Crystal  Symmetry  System  Theory  Remark  (0/1-) CTL below the CBM [eV]
Ag2Al2SSe3  C2  point defect N_Se  ML-r2SCAN+rVV10 with HSE06 band edges  further charges may be stable  2.16
BaBi2Mg2  P-3m1  point defect Pb_Bi  ML-HSE  further charges may be stable  1.03